ML estimates for known or invented materials (not calculations)

With ML-DFT (r2SCAN), we obtain for NaMg4Ta9Fe9Bi3Pt16 (Pm) a heat of formation of -0.5 eV/atom.

With ML-r2SCAN+rVV10, we obtain for amorphous La0.55Hf0.45O0.95N0.51 (remark: a learned potential made the glass) a modulus of elasticity of 97 GPa.

With ML-DFT (r2SCAN), we obtain for OsFeNb2Sb2 (No. 122) a predicted band gap of 0.7 eV.

Calculations on Nb(110) on Ti-ended Ti3AlC2(0001) (312 MAX structure) with ML-r2SCAN+rVV10 (remark: this method failed a lab check) yield a work of interfacial separation per unit area of 4.4 J/m².